These calculated values have been blurred a little, so none is exact

diamond-cubic Si, Sn–vacancy pair moving on the Si sublattice, neutral charge state; approximate r²SCAN (remark: In r2SCAN, at the lowest form, the triplet lies only +0.04 eV from the closed shell before it relaxes, and it has a path only in the smaller cell); 3D migration barrier: 1.74 eV
zinc-blende GaP, diffusion of interstitial Al, 3+ charge state; approximate r²SCAN; 3D migration barrier: 1.41 eV
zinc-blende ZnTe, diffusion of interstitial K, 1+ charge state; approximate r²SCAN (remark: The lowest form's or the saddle's largest moves, in the smaller cell and then in HSE06, add up to over 0.8 Å, so HSE06's value is less sure); 3D migration barrier: 1.36 eV
diamond-cubic C, diffusion of interstitial vanadium, 1+ charge state; approximate r²SCAN; 3D migration barrier: 3.55 eV